Estimated by a model fitted to DFT

{"compound": "3C-silicon carbide", "system": "N–vacancy pair moving on the C sublattice, doubly negative", "method": "estimated HSE", "migration barrier [eV]": 3.91}
{"compound": "rutile germania", "system": "Br–vacancy pair moving on the O sublattice, triply positive", "method": "estimated r²SCAN", "migration barrier [eV]": 2.59}